SnMgAs2 in I-42d
functional: ML-HSEsol, of the electrons alone, at long wavelengths
index of refraction (n): 3.03

CsNiCl3 (cesium nickel chloride) in P63/mmc
functional: ML-r2SCAN+U and HSE06
index of refraction (n): 1.74